Approximate values: calculated results with some random noise added.

For the activation energy of diffusion for Au migration by the vacancy mechanism in Ti (P63/mmc, hcp, on Ti's site, paired with a vacancy of Ti), the approximate r²SCAN value is about 3.2 eV.
Q: What is the approximate r²SCAN activation energy of diffusion for diffusion of tungsten-site indium via tungsten vacancies in tungsten? A: about 5.34 eV.
Note on diffusion of aluminum-site silver via aluminum vacancies in aluminum: activation energy of diffusion with approximate r²SCAN is 2.04 eV.
If you need the activation energy of diffusion for Cr migration by the vacancy mechanism in Nb (Im-3m, bcc, on Nb's site, paired with a vacancy of Nb), approximate r²SCAN gives about 3.45 eV.
The approximate r²SCAN activation energy of diffusion for Cr migration by the vacancy mechanism in Ru (P63/mmc, hcp, on Ru's site, paired with a vacancy of Ru) is about 4.63 eV.
[approximate r²SCAN] The activation energy of diffusion for diffusion of titanium-site chromium via titanium vacancies in titanium (P63/mmc, #194, hcp) is 2.4 eV.
The approximate r²SCAN value of the activation energy of diffusion for diffusion of gold-site silicon via gold vacancies in gold is about 0.10 eV.
In the case of diffusion of copper-site magnesium via copper vacancies in copper, the activation energy of diffusion from approximate r²SCAN is 1.52 eV.
What does approximate r²SCAN give for the activation energy of diffusion of diffusion of rhodium-site silicon via rhodium vacancies in metallic rhodium? 2.27 eV.
At the approximate r²SCAN level, the activation energy of diffusion for diffusion of tantalum-site niobium via tantalum vacancies in tantalum metal (Im-3m, #229, bcc) is about 3.7 eV.
Property: activation energy of diffusion; system: diffusion of rhodium-site manganese via rhodium vacancies in metallic rhodium; approximate r²SCAN value: 3.68 eV.
Within approximate r²SCAN, the activation energy of diffusion for diffusion of molybdenum-site tungsten via molybdenum vacancies in molybdenum comes to about 4.74 eV.
For a system consisting of diffusion of nickel-site aluminum via nickel vacancies in nickel, the approximate r²SCAN activation energy of diffusion is 2.65 eV.
System: diffusion of iridium-site ruthenium via iridium vacancies in iridium; functional: approximate r²SCAN; activation energy of diffusion: 4.4 eV.
